Machine-learning estimates for possibly hypothetical materials (not simulated directly).

According to ML-DD-RSH-CAM, the Va_Se defect in Mg2PtSe4 [Pnma, no. 62] (remark: further charges may be stable) has a transition level above valence band (+1/0) of 0.69 eV.
According to ML-hybrid DFT (HSE06), the P_i defect in In3FeP4 [P2/m, no. 10] (remark: further charges may be stable) has a transition level above valence band (+1/0) of 0.70 eV.
According to ML-hybrid DFT (HSE06), F on O's site in Ba3Hf2O7 [I4/mmm] (remark: further charges may be stable) has a transition level above valence band (+1/0) of 5.14 eV.
According to ML-DD-RSH-CAM, the Gd_Mg defect in ordered Mg0.75Hg0.25O [Cmmm, no. 65] (remark: further charges may be stable; 4f levels left out) has a transition level above valence band (+1/0) of 3.25 eV.
According to ML-r2SCAN with HSE06 band edges, F on O's site in BiVO4 [Pbcn] (remark: further charges may be stable) has a transition level above valence band (+1/0) of 2.52 eV.
At the ML-DD-RSH-CAM level, the Va_Se defect in BaAu2Se4 [Cccm, no. 66] (remark: further charges may be stable) shows a transition level above valence band (+1/0) of 0.44 eV.
According to ML-r2SCAN with HSE06 band edges, the O_i defect in lithium metatitanate [Cmc21, no. 36] (remark: further charges may be stable) has a transition level above valence band (+1/0) of 1.12 eV.
At the ML-r2SCAN with HSE06 band edges level, N on O's site in Mg5CdO6 [C2/m] (remark: further charges may be stable) shows a transition level above valence band (+1/0) of 0.95 eV.
At the ML-r2SCAN with HSE06 band edges level, the Va_Ge defect in ordered Ba0.5Ca1.5Ge [Pmc21, no. 26] (remark: further charges may be stable) shows a transition level above valence band (+1/0) of 0.68 eV.
At the ML-r2SCAN with HSE06 band edges level, the C_P defect in Cu4SnP10 [R3m, no. 160] (remark: further charges may be stable) shows a transition level above valence band (+1/0) of 0.14 eV.
According to ML-r2SCAN with HSE06 band edges, O vacancy in Sr2InGaO5 [Imma] (remark: further charges may be stable) has a transition level above valence band (+1/0) of 2.39 eV.
At the ML-hybrid DFT (HSE06) level, the Li_Hg defect in MgHgZn2S4 [I-42m, no. 121] (remark: further charges may be stable) shows a transition level above valence band (+1/0) of 0.21 eV.
At the ML-r2SCAN with HSE06 band edges level, the N_S defect in Al4C2SeS [I-4, no. 82] (remark: further charges may be stable) shows a transition level above valence band (+1/0) of 0.22 eV.
At the ML-hybrid DFT (HSE06) level, the Pt_S defect in gold monosulfide [Cccm, no. 66] (remark: further charges may be stable) shows a transition level above valence band (+1/0) of 0.11 eV.
According to ML-r2SCAN with HSE06 band edges, the Al_S defect in lithium aluminum disulfide [P-4m2, no. 115] (remark: further charges may be stable) has a transition level above valence band (+1/0) of 2.63 eV.
At the ML-r2SCAN with HSE06 band edges level, H on Se's site in Rh2Ge3Se3 [R-3] (remark: further charges may be stable) shows a transition level above valence band (+1/0) of 0.26 eV.
According to ML-hybrid DFT (HSE06), the Va_N defect in Ba7HfN6 [Pbcn, no. 60] (remark: further charges may be stable) has a transition level above valence band (+1/0) of 1.92 eV.
According to ML-hybrid DFT (HSE06), the Ca_i defect in perovskite calcium stannate (remark: further charges may be stable) has a transition level above valence band (+1/0) of 4.18 eV.
According to ML-DD-RSH-CAM, the Mo_N defect in SiP2O7NH3 [P3, no. 143] (remark: further charges may be stable) has a transition level above valence band (+1/0) of 5.38 eV.
At the ML-r2SCAN with HSE06 band edges level, the Cl_O defect in Ca3Al2Si3O12 [Ia-3d, no. 230] (remark: further charges may be stable) shows a transition level above valence band (+1/0) of 5.95 eV.
At the ML-DD-RSH-CAM level, the Zr_Y defect in BaSrY2S5 [C2, no. 5] (remark: further charges may be stable) shows a transition level above valence band (+1/0) of 2.66 eV.
At the ML-r2SCAN with HSE06 band edges level, the Si_P defect in K2Au2P2Se6 [C2/m, no. 12] (remark: further charges may be stable) shows a transition level above valence band (+1/0) of 0.15 eV.
At the ML-hybrid DFT (HSE06) level, Sn on In's site in CuInGeSe4 [I-4] (remark: further charges may be stable) shows a transition level above valence band (+1/0) of 1.35 eV.
According to ML-hybrid DFT (HSE06), the Mg_i defect in Y2MgO4 [P21/c, no. 14] (remark: further charges may be stable) has a transition level above valence band (+1/0) of 5.33 eV.